Machine-learning estimates, not calculations

Within ML-HSE06, a complex of carbon at the nitrogen position and potassium at an interstitial site (C_N–K_i) in wurtzite GaN is found to have a binding energy (positive if they attract) (between neutral defects) of 3.08 eV.
A complex of barium at the indium position and a gallium vacancy (Ba_In–V_Ga) in InGaZnO4 [P2/m, monoclinic] (compositionally ordered alloy) was studied in surrogate HSE06, where its binding energy (positive if they attract) (Ba_In(+1) + v_Ga(0) → Ba_In–v_Ga(+1)) equals 1.98 eV.